Output of a DFT surrogate for known or invented materials (not first-principles results)

ML-r2SCAN+rVV10 with HSE06 band edges run on P4/mmm MnPt(001) on F-43m BN(110) (remark: this method failed a lab check) finished: Schottky barrier Φ_n = 3.0 eV
ML-r2SCAN+rVV10 run on a-Si0.55In0.45O1.775 (remark: a learned potential made the glass) finished: dens. = 4.3 g/cc
ML-r2SCAN+rVV10 run on monoclinic CsBa2GdBr8 [P2_1/m] finished: average electron effective mass = 40 m0
an ML model of a dielectric-dependent hybrid+SOC run on junction between Ba0.5Sr0.5Zr0.25Sn0.75O3 and KSb0.5Ta0.5O3, coherently strained to (001)-oriented NaTaO3 (remark: this method failed a lab check) finished: band offset CBM(KTa0.5Sb0.5O3) − CBM(Ba0.5Sr0.5Zr0.25Sn0.75O3) = -0.1 eV
ML-r2SCAN+D3 run on a-Ga51S11Se19Si19 (remark: a learned potential made the glass) finished: predicted band gap E_g excluding band-tail states = 1.7 eV
ML-DFT (r2SCAN) run on Si4CN4 [Pna21], Si and C on each other's sites, charge: 0 finished: total energy change on exchanging the positions of two nearby atoms = 8.9 eV
ML-DFT (r2SCAN) run on crystalline V3Hf/ZrO2 (remark: a learned potential made the glass) finished: unrelaxed work of separation = 4.4 J m⁻²
ML-r2SCAN+rVV10 run on BP (111)B with a Na2PtO2 (001) overlayer (remark: this method failed a lab check) finished: work of separation W_sep = 1.1 J m⁻²
an ML model of a dielectric-dependent hybrid+SOC run on SrTiO3/SrZr0.5Sn0.5O3 on NaNbO3(001) (remark: this method failed a lab check) finished: band offset CBM(SrZr0.5Sn0.5O3) − CBM(SrTiO3) = 2.6 eV
ML-DFT (r2SCAN) run on tetragonal Sc4Rh3Ga [P4/mmm] finished: ω_p = 4.1 eV
ML-r2SCAN+rVV10 with HSE06 band edges run on Im-3m Nb(110) on Pca21 Bi2MoO6(110) (remark: this method failed a lab check) finished: Schottky barrier Φ_n = 0.1 eV
ML-DFT (r2SCAN) run on Sb in Ag at 750 K finished: grain-boundary segregation free energy ΔG_seg = -0.2 eV